These calculated values have been blurred a little, so none is exact.

For the GaN(0001)/NiSb interface (remark: this method failed its lab check), the approximate r2SCAN with HSE06 band edges electron Schottky barrier is 1.34 eV.
Method: approximate r2SCAN+rVV10 with HSE06 band edges; property: electron Schottky barrier; structure: a film of rhombohedral NiS(11-20) on chalcopyrite MgGeAs2(110) (remark: this method failed a lab check: a barrier's change between two metals on one substrate); value: about 1.22 eV.
Using approximate r2SCAN with HSE06 band edges, we find that the electron Schottky barrier for the CdTe(110)/WSi2 interface (remark: this method failed a lab check: a barrier's change between two contacts on one III–V crystal; this method failed a lab check: a barrier's change between two nitrides or other such compounds on Si or Ge) is 0.53 eV.
If you need the electron Schottky barrier for a film of tetragonal Nb4O5(201) on cubic Si(111) (remark: this method failed a lab check: a barrier's change between two metals on one substrate), approximate r2SCAN+rVV10 with HSE06 band edges gives about 1.01 eV.
For a film of orthorhombic W2C(010) on rhombohedral LaAlO3(0001) (remark: this method failed a lab check: a barrier's change between two metals on one substrate), the electron Schottky barrier expected from approximate r2SCAN+rVV10 with HSE06 band edges is 0.16 eV.
The electron Schottky barrier obtained with approximate r2SCAN+rVV10 with HSE06 band edges for Ta(110) on a γ-LiAlO2-structured LiAlO2(100) substrate is 2.27 eV.
